Estimates for ideal, clean interfaces

Task: estimate the ML-predicted r2SCAN+rVV10 result for hexagonal Ru(0001)/tetragonal Li2CN2(101) (remark: this method failed a lab check: work of separation).
Answer: work of separation 0.83 J/m²